Machine-learning estimates, not calculations

Q: What does ML-estimated r²SCAN+rVV10 give for Hf5Te4(110) (I4/m) on top of tantalum hemicarbide (01-11) (P-3m1)?
A: The interfacial work of separation is 1.91 J/m^2.

Q: What does ML-estimated r²SCAN+rVV10 give for LaPd3(100) (Pm-3m) on top of YCuO2(11-22) (P63/mmc) (remark: this method failed a lab check: work of separation)?
A: The interfacial work of separation is 1.66 J/m^2.

Q: What does ML-estimated r²SCAN+rVV10 give for cobalt disilicide (110) (Fm-3m) on top of Ta6S(10-1) (C2/c)?
A: The interfacial work of separation is 4.07 J/m^2.

Q: What does ML-estimated r²SCAN+rVV10 give for calcium iodide (0001) (P-3m1) on top of CsS(010) (Immm)?
A: The interfacial work of separation is 0.16 J/m^2.

Task: estimate the ML-estimated r²SCAN+rVV10 result for rhodium(100) (Fm-3m) on top of TiRu(110) (Pm-3m).
Answer: interfacial work of separation 5.48 J/m^2

Q: What does ML-estimated r²SCAN+rVV10 give for hafnium digermanide (021) (Cmcm) on top of Ba2ZrO4(110) (I4/mmm) (remark: this method failed a lab check: work of separation)?
A: The interfacial work of separation is 1.02 J/m^2.

Task: estimate the ML-estimated r²SCAN+rVV10 result for trinickel phosphide (100) (I-4) on top of aluminum antimonide (110) (F-43m) (remark: this method failed a lab check: work of separation).
Answer: interfacial work of separation 1.91 J/m^2

Q: What does ML-estimated r²SCAN+rVV10 give for magnesium diboride (10-10) (P6/mmm) on top of nickel monosilicide (001) (Pnma)?
A: The interfacial work of separation is 3.15 J/m^2.

Q: What does ML-estimated r²SCAN+rVV10 give for P4132 Ta3Al2C(110) on P4132 Mo3Al2C(100)?
A: The interfacial work of separation is 4.76 J/m^2.

Q: What does ML-estimated r²SCAN+rVV10 give for the lanthanum phosphate (010)–cerium(001) interface (remark: this method failed a lab check: a work of adhesion's change between two substrates)?
A: The interfacial work of separation is 0.88 J/m^2.

Q: What does ML-estimated r²SCAN+rVV10 give for TiIr3(100) (Pm-3m) on top of NaInS2(10-11) (R-3m) (remark: this method failed a lab check: work of separation)?
A: The interfacial work of separation is 2.55 J/m^2.

Q: What does ML-estimated r²SCAN+rVV10 give for thorium(110) (Fm-3m) on top of strontium orthovanadate (0001) (R-3m) (remark: this method failed a lab check: work of separation)?
A: The interfacial work of separation is 1.43 J/m^2.

Task: estimate the ML-estimated r²SCAN+rVV10 result for Pt2B(10-10) (P63/mmc) on top of cobalt(110) (Fm-3m).
Answer: interfacial work of separation 4.07 J/m^2

Task: estimate the ML-estimated r²SCAN+rVV10 result for palladium(110) (Fm-3m) on top of gallium antimonide (110) (F-43m) (remark: this method failed a lab check: work of separation).
Answer: interfacial work of separation 2.88 J/m^2

Task: estimate the ML-estimated r²SCAN+rVV10 result for lanthanum monosulfide (100) (Fm-3m) on top of barium titanate (010) (Amm2) (remark: this method failed a lab check: work of separation).
Answer: interfacial work of separation 1.41 J/m^2

Q: What does ML-estimated r²SCAN+rVV10 give for NbAu2(11-20) (P6/mmm) on top of yttrium monoselenide (100) (Fm-3m)?
A: The interfacial work of separation is 2.06 J/m^2.